Formula, Space group, System, Method, Formation energy [eV]
monoclinic vanadium tungsten carbide V15WC8, "Cm, no. 8", "neutral v_W center, W-rich", ML-r2SCAN, 3.24
orthorhombic tantalum rhenium boride TaReB, "Ima2, no. 46", "neutral V_Ta center, Ta-rich", ML-r2SCAN, 3.77
orthorhombic CrGeTeO8, "C2221, no. 20", "neutral V_O center, O-rich", ML-r2SCAN, 1.48
orthorhombic scandium copper silicide Sc3CuSi2, "Pnma, no. 62", "neutral V_Sc center, Sc-rich", ML-r2SCAN, 2.90
rhombohedral bismuth thallium telluride BiTlTe2, "R-3m, no. 166", "neutral V_Tl center, Tl-rich", ML-r2SCAN+rVV10, 0.97
trigonal Zr2N2Te, "P-3m1, no. 164", "neutral V_N center, N-rich", ML-r2SCAN, 2.85
ZrCu3Al2, P6/mmm, "neutral Al vacancy, Al-rich", ML-r2SCAN, 1.86
BaGeO3, P4mm, "neutral Ba vacancy, Ba-rich", ML-r2SCAN, 9.51
orthorhombic ZnY2GeO6, "Fddd, no. 70", "neutral V_O center, O-rich", ML-r2SCAN, 4.16
Pb3S, C2/m, "neutral Pb vacancy, Pb-rich", ML-r2SCAN, 0.47
Ti3RhC, P4/mmm, "neutral Ti vacancy, Ti-rich", ML-r2SCAN, 3.33
orthorhombic Sn2PO4Cl, "Cmcm, no. 63", "neutral V_Sn center, Sn-rich", ML-r2SCAN, 2.73
orthorhombic tin selenide SnSe, "Pnma, no. 62", "neutral V_Sn center, Sn-rich", ML-r2SCAN+rVV10, 1.82
trigonal SeS, "P3121, no. 152", "neutral V_S center, S-rich", ML-r2SCAN+rVV10, 0.89
TiCO3, P-1, "neutral C vacancy, C-rich", ML-r2SCAN+U, 1.17
tetragonal Cu2TmLaO2Te2, "P4mm, no. 99", "neutral V_Cu center, Cu-rich", ML-r2SCAN, -0.29
triclinic CuCs6Ge2O8, "P-1, no. 2", "neutral V_Ge center, Ge-rich", ML-r2SCAN, 7.45
monoclinic Bi2YSe2NO, "C2/m, no. 12", "neutral V_O center, O-rich", ML-r2SCAN, 4.66
Zr5Si4, P63/mcm, "neutral Si vacancy, Si-rich", ML-r2SCAN, 3.20
rhombohedral barium thorium titanium oxide Ba2ThTiO6, "R-3, no. 148", "neutral V_Th center, Th-rich", ML-r2SCAN, 14.57
rhombohedral RbHf2P3O12, "R-3c, no. 167", "neutral V_Rb center, Rb-rich", ML-r2SCAN, 5.71
Zr13Mo3N16, Pm-3m, "neutral N vacancy, N-rich", ML-r2SCAN, 0.10
orthorhombic bismuth tantalum oxide BiTaO4, "Pnna, no. 52", "neutral V_Bi center, Bi-rich", ML-r2SCAN, 6.86
rhombohedral lithium bismuth oxide Li3BiO3, "R-3, no. 148", "neutral V_O center, O-rich", ML-r2SCAN, 4.09
Mg3In2S6, C2/m, "neutral S vacancy, S-rich", ML-r2SCAN, 2.50
Pr2Pt2O7, Fd-3m, "neutral O vacancy, O-rich", ML-r2SCAN, 2.98
Y4Co17B3, Cmmm, "neutral Y vacancy, Y-rich", ML-r2SCAN, 3.24
ScLa4N5, I4/m, "neutral N vacancy, N-rich", ML-r2SCAN, 1.85
cubic zinc hafnium oxide Zn6HfO8, "Fm-3m, no. 225", "neutral V_Hf center, Hf-rich", ML-r2SCAN, 13.67
monoclinic C13H19NO7, "P21, no. 4", "neutral V_N center, N-rich", ML-r2SCAN, 2.62
tetragonal strontium copper antimonide SrCu2Sb2, "I4/mmm, no. 139", "neutral V_Sb center, Sb-rich", ML-r2SCAN, 0.47
HfS2, P-3m1, "neutral S vacancy, S-rich", ML-r2SCAN+rVV10, 4.15